Machine-learning estimates, not calculations

According to ML-predicted HSE06 hybrid DFT, the Sr_Hf-Cu_Hf complex in polar orthorhombic hafnia (Pca21) has a complex binding energy for Cu_Hf[2-] + Sr_Hf[2-] → (Cu_Hf-Sr_Hf)[4-] (> 0 is attractive) of -0.09 eV.